Calculated results with some random noise added

At the approximate HSE06 level, Zr<sub>Hf</sub>-Ti<sub>Hf</sub> in ferroelectric orthorhombic HfO<sub>2</sub> shows an E<sub>bind</sub> (positive means attraction) for Ti<sub>Hf</sub><sup>2-</sup> + Zr<sub>Hf</sub><sup>0</sup> ⇌ (Ti<sub>Hf</sub>–Zr<sub>Hf</sub>)<sup>2-</sup> of -0.33 eV.

According to approximate HSE06, diffusion of the Si<sub>Ca</sub>-V<sub>Ca</sub> complex in fluorite-type CaF<sub>2</sub> (q = 0) has a 3D migration barrier of 1.73 eV.